Estimated by a model fitted to DFT

formula	method	remark	separation work [J/m2]
Fd-3m LaPt2(100) on R-3m CaCN2(01-12)	surrogate r²SCAN+rVV10	this method failed a lab check: work of separation	1.14
I4/mmm TiH2(112) grown on Pm-3m K3OI(100)	surrogate r²SCAN+rVV10	this method failed a lab check: work of separation	1.87
Pm-3m SrTl(110) grown on I4/mmm Y2BiO2(103)	surrogate r²SCAN+rVV10	-	1.13
R-3m Bi(0001) grown on Pm-3m CsCl(110)	surrogate r²SCAN+rVV10	this method failed a lab check: work of separation	0.24
Fm-3m LaSe(100) grown on P-3m1 SrZn2As2(0001)	surrogate r²SCAN+rVV10	this method failed a lab check: work of separation	0.93
Fm-3m Au(111) grown on Pnnm PtGe2(010)	surrogate r²SCAN+rVV10	-	1.94
C2/c Cu6Sn5(001) grown on Fd-3m Si(100)	surrogate r²SCAN+rVV10	this method failed a lab check: work of separation	2.04
Cmcm ScGe(111) grown on P6_3/mmc SrAgP(10-10)	surrogate r²SCAN+rVV10	this method failed a lab check: work of separation	1.01
Pm-3n Mo3Ge(100) grown on P6_3/mmc V2GaC(0001)	surrogate r²SCAN+rVV10	-	4.96
Pm-3m YMg(110) grown on R-3m KNdS2(0001)	surrogate r²SCAN+rVV10	this method failed a lab check: work of separation	0.31
R-3m CuGaO2(01-12) on P4/nmm LaOBr(001)	surrogate r²SCAN+rVV10	-	0.36
P63/mmc V2AlC(0001) on Im-3m Li(100)	surrogate r²SCAN+rVV10	-	2.13
Fm-3m Al(100) grown on Fm-3m BaTe(100)	surrogate r²SCAN+rVV10	this method failed a lab check: work of separation	0.52
Pm-3m YZn(100) grown on P-3m1 BaMg2Sb2(0001)	surrogate r²SCAN+rVV10	this method failed a lab check: work of separation	1.46
P2_1/m ZrTe3(10-1) grown on R-3c LaCuO3(11-20)	surrogate r²SCAN+rVV10	-	1.47
Pm-3m ZrRh3(100) grown on Cmc2_1 Bi2GeO5(110)	surrogate r²SCAN+rVV10	this method failed a lab check: work of separation	2.54
Fd-3m Ca2Ta2O7(110) on Pm-3m LaAlO3(110)	surrogate r²SCAN+rVV10	-	1.12
Pmmn Cu3Al(100) grown on I4/mmm TaNi2(110)	surrogate r²SCAN+rVV10	-	4.1
F-43m InSb(110) grown on R-3m RbLaSe2(10-14)	surrogate r²SCAN+rVV10	-	0.4
Fm-3m Ag(111) grown on Pm-3m NbRh3(100)	surrogate r²SCAN+rVV10	-	3.18
F-43m InP(111)A grown on F-43m ZnSe(111)A	surrogate r²SCAN+rVV10	-	0.84
P6_3/mmc MnSb(10-10) grown on Pnma SrRuO3(010)	surrogate r²SCAN+rVV10	-	2.2
Fd-3m LaPt2(110) grown on P6_3/mmc Hf(0001)	surrogate r²SCAN+rVV10	-	4.18
P-3m1 Ag2F(10-10) grown on Ibam Ba2ZnAs2(110)	surrogate r²SCAN+rVV10	this method failed a lab check: work of separation	1.63